FeEu13Mo14O77 (P1) | ML-DFT-HSE06 | estimated band gap: 1.64 eV
Sr3Ti9Hg8C7 (Pmm2), (010) surface | ML-DFT-r2SCAN | work function: 3.52 eV